Estimates for ideal, clean interfaces

Compound; Functional; Remark; Result
NiB(110)/Al(111) interface; ML-r2SCAN+rVV10; -; ideal work of separation (W_sep) 3.09 J m⁻²
Pt3Ge(112)/SrHfO3(001) interface; ML-r2SCAN+rVV10; this method failed a lab check: work of separation; ideal work of separation (W_sep) 1.5 J m⁻²
Immm LiC(101) on Pnma SrZnO2(001); ML-r2SCAN+rVV10; -; ideal work of separation (W_sep) 1.18 J m⁻²
LaCd(111)/PtCoO2(0001) interface; ML-r2SCAN+rVV10; -; ideal work of separation (W_sep) 4.68 J m⁻²
B-terminated rhenium diboride-structured ReB2(0001)/Ca(111) interface; ML-r2SCAN+rVV10; this method has passed no lab check, and failed one on pairs that react; separation work 2.74 J m⁻²
P63/mmc MnSb(10-10) on R-3m PtCoO2(01-12); ML-r2SCAN+rVV10; -; ideal work of separation (W_sep) 1.79 J m⁻²
LaNi2(110)/Sc2Te3(001) interface; ML-r2SCAN+rVV10; this method failed a lab check: work of separation; ideal work of separation (W_sep) 1.7 J m⁻²
Pmc21 ScAlN2(010) [wurtzite (10-10)] on Fddd RuAl2(001); ML-r2SCAN+rVV10; -; ideal work of separation (W_sep) 2.23 J m⁻²
PtGe2(010)/tetragonal GeO2(100) interface; ML-r2SCAN+rVV10; this method failed a lab check: work of separation; ideal work of separation (W_sep) 0.65 J m⁻²
LaMg3(110)/TiO2(101) [P4_2/mnm] interface; ML-r2SCAN+rVV10; this method failed a lab check: work of separation; ideal work of separation (W_sep) 2.09 J m⁻²
Fm-3m Au(111) on R3m BaTiO3(11-20); ML-r2SCAN+rVV10; this method failed a lab check: work of separation; ideal work of separation (W_sep) 0.73 J m⁻²
Fm-3m Ir(110) on I-4 Ni3P(101); ML-r2SCAN+rVV10; -; ideal work of separation (W_sep) 4.35 J m⁻²
Ta3Al2C(100)/Zr5Te6(11-20) interface; ML-r2SCAN+rVV10; -; ideal work of separation (W_sep) 3.44 J m⁻²
rock salt-structured TiN(001)/Li(110) interface; ML-r2SCAN+rVV10; this method has passed no lab check, and failed one on pairs that react; separation work 1.48 J m⁻²
Al(110)/ZrTe(10-10) interface; ML-r2SCAN+rVV10; -; ideal work of separation (W_sep) 0.73 J m⁻²
PbS(110)/Cu2ZnSiTe4(110) interface; ML-r2SCAN+rVV10; -; ideal work of separation (W_sep) 0.72 J m⁻²